formula  space group  system  method  remark  result
monoclinic C3H4AgN7O  No. 4  -  ML-r2SCAN+rVV10  -  estimated E_gap 3.0 eV
trigonal Li3Hf8Ti4Os15  No. 164  (11-20) surface  ML-r2SCAN meta-GGA  -  γ_surf 2.8 J m-2
AuNb3/amorphous ZrO2  -  -  ML-r2SCAN meta-GGA  a learned potential made the glass; this method failed a lab check  effective work function 4.0 eV
rhombohedral Sr20Mg9Zn3Te32  No. 166  -  ML-r2SCAN+rVV10  without LO-TO splitting  maximum zone-center phonon frequency (no LO-TO splitting) 266 cm⁻¹
trigonal Pr4Mn2As5  No. 164  -  ML-r2SCAN meta-GGA  4f levels left out  estimated E_gap 0.0 eV
Cs5Na2Be3H13  C2/m  (001) surface, from the bulk band edges  ML-r2SCAN meta-GGA  -  valence band maximum below the vacuum level 4.1 eV
Fe2CuAl  I4/mmm  (112) surface  ML-RPBE  -  DFT-RPBE adsorption energy E_ads of O -0.5 eV
triclinic C15H11ClO2  No. 2  -  ML-r2SCAN+rVV10  -  formation enthalpy -0.1 eV atom⁻¹
Mg0.5Hg0.5Te/CdTe0.625Se0.375 heterojunction on InSb(110)  -  -  ML-HSE06 + spin-orbit coupling  this method failed a lab check  valence band step from the second layer to the first layer 0.1 eV
Ge(001) contacted by Y2C  -  -  ML-r2SCAN meta-GGA  -  interfacial energy γ -1.1 J m-2
orthorhombic Nb4FeCo3O16  No. 35  -  ML-r2SCAN+U  -  hole effective mass m_h* 3.2 m_e
chalcopyrite GaAlP2  -  P_i  ML-r2SCAN with HSE06 band edges  further charges may be stable  transition level ε(1+/0) measured from the VBM 1.1 eV